These notes report only estimates from a machine-learned model of what the named methods would give, not calculations or measurements. Some random noise has been added.

Result for the vanadium interstitial in the interfacial region of YSi (CrB type)/Ge(001) (remark: an idealized interface), estimated r2SCAN level, best-site segregation energy: -1.91 eV.
We consider Ru at an interstitial site at the LaSi (FeB type)/SiGe(001) interface (remark: an idealized interface), for which the estimated r2SCAN segregation energy (dopant energy at the best interface site minus that inside the semiconductor) is -2.4 eV.
Estimated r2SCAN | interstitial Fe where HfGe meets Si(110) (remark: an idealized interface) | segregation energy (best interface site versus semiconductor bulk, negative values favour pile-up) | -2.79 eV
In the case of In on a host lattice site sitting between the YSe film and the Si(001) surface (remark: an idealized interface), the segregation energy (negative when the best interface site is more stable than a site inside the semiconductor) from estimated r2SCAN is about -0.6 eV.
